| Compound | Symmetry | Functional | Remark | Result |
|---|---|---|---|---|
| cubic NbMgSr2As6 | Fm-3m | ML-r2SCAN meta-GGA | - | reflectance at a wavelength of 633 nm 42 % |
| rhombohedral Hf6OS | R-3 | ML-r2SCAN meta-GGA | - | imaginary part of the dielectric constant due to interband transitions at 0.75 eV 35 |
| trigonal Ag6Al8LaSbO13 | P3m1 | ML-r2SCAN meta-GGA | - | RMS Fermi velocity 6.3 ×10⁵ m/s |
| tetragonal Ga2MgSc | P4/mmm | ML-r2SCAN meta-GGA | - | average interband dielectric loss factor ε″ over the 800–2500 nm band 22 |
| rhombohedral ordered ScBiTe1.5Se1.5 | R-3m | ML-r2SCAN meta-GGA | - | average LO phonon energy 20 meV |
| amorphous Si59Sc18Ni15Mg8 oxide | - | ML-r2SCAN with HSE06's shift | a learned potential made the glass; this method failed a lab check | index of refraction at 633 nm 1.65 |
| Ba3Sr3Mg2Po8 | R-3m | ML-r2SCAN+rVV10 | - | energy separation between the two highest valence bands 0.00 eV |
| C4Rb4O6Pb | P212121 | ML-r2SCAN+rVV10 | - | Debye temperature (ΘD) 200 K |
| tetragonal Sr4SbPO | I4mm | ML-r2SCAN+rVV10 | - | upper limit of the phonon spectrum 417 1/cm |
| monoclinic RhZr2Ge | P2_1/m | ML-r2SCAN meta-GGA | - | bulk modulus of elasticity 137 GPa |
| orthorhombic WIrZr | Imma | ML-r2SCAN meta-GGA | - | magnetization 0.04 T |
| orthorhombic Pd5Mo | Cmmm | ML-r2SCAN meta-GGA | - | ZPE 27 meV atom⁻¹ |
| monoclinic Pt2SrGe2 | P2_1/c | ML-r2SCAN meta-GGA | - | electronic DOS at the Fermi energy 0.29 per eV per atom |
| InAlAs (43.75% In)/In0.3125Al0.3125Ga0.375P, (001) orientation, at the in-plane lattice constant of GaAs | - | ML-HSE06 + spin-orbit coupling | - | estimated band gap of In0.4375Al0.5625As 1.6 eV |
| LaFSe | P63/mmc | ML-r2SCAN + spin-orbit coupling | - | r2SCAN gap with SOC 2.2 eV |
| rhombohedral Au2Se3O12 | R-3 | ML-r2SCAN+U | - | vibrational Helmholtz energy A_vib at 298 K 41 meV atom⁻¹ |